Machine-learning estimates, not calculations

Fm-3m TaN(100) on I4/mmm Sr2ZnN2(001) / ML-r2SCAN+rVV10 (remark: this method failed a lab check: work of separation) / interfacial work of separation: 1 J m⁻²
KLaS2(10-14) (R-3m)/Pr2O2Te(103) (I4/mmm) junction / ML-r2SCAN+rVV10 / interfacial work of separation: 0.87 J m⁻²
MgWO4(110) (P2/c)/CoF2(110) (P42/mnm) junction / ML-r2SCAN+rVV10 / interfacial work of separation: 0.99 J m⁻²
ZrTe2(0001) (P-3m1)/Ru4Si3(001) (Pnma) junction / ML-r2SCAN+rVV10 / interfacial work of separation: 0.99 J m⁻²
YSi2(10-10) (P6/mmm)/NbPd3(001) (I4/mmm) junction / ML-r2SCAN+rVV10 / interfacial work of separation: 4.65 J m⁻²
Fm-3m LaS(100) on Im-3m Fe(110) / ML-r2SCAN+rVV10 / interfacial work of separation: 1.32 J m⁻²
Dy(0001) (P63/mmc)/AlB2(0001) (P6/mmm) junction / ML-r2SCAN+rVV10 / interfacial work of separation: 4.47 J m⁻²
CuS(0001) (P63/mmc)/Si2N2O(010) (Cmc21) junction / ML-r2SCAN+rVV10 (remark: this method failed a lab check: work of separation) / interfacial work of separation: 0.99 J m⁻²
Ti5Te4(110) (I4/m)/TiAl3(112) (I4/mmm) junction / ML-r2SCAN+rVV10 / interfacial work of separation: 1.4 J m⁻²
VN(110) covered by Cd(0001) / ML-r2SCAN+rVV10 (remark: this method has passed no lab check, and failed one on pairs that react) / interfacial work of separation: 1.54 J m⁻²
K2PdCl4(111) (P4/mmm)/Rb2HgO2(001) (I4/mmm) junction / ML-r2SCAN+rVV10 / interfacial work of separation: 0.16 J m⁻²
MoP(10-11) (P-6m2)/TeO3(0001) (R-3c) junction / ML-r2SCAN+rVV10 (remark: this method failed a lab check: work of separation) / interfacial work of separation: 4.55 J m⁻²
Sr2TiO4(001) (I4/mmm)/CaPtF6(01-12) (R-3) junction / ML-r2SCAN+rVV10 / interfacial work of separation: 0.69 J m⁻²
NdB6(111) (Pm-3m)/BaNbO3(100) (Pm-3m) junction / ML-r2SCAN+rVV10 / interfacial work of separation: 1.52 J m⁻²
Ir(111) (Fm-3m)/CsO(011) (Immm) junction / ML-r2SCAN+rVV10 (remark: this method failed a lab check: work of separation) / interfacial work of separation: 0.73 J m⁻²
NdPt2(100) (Fd-3m)/Cs2TeBr6(100) (Fm-3m) junction / ML-r2SCAN+rVV10 (remark: this method failed a lab check: work of separation) / interfacial work of separation: 1.07 J m⁻²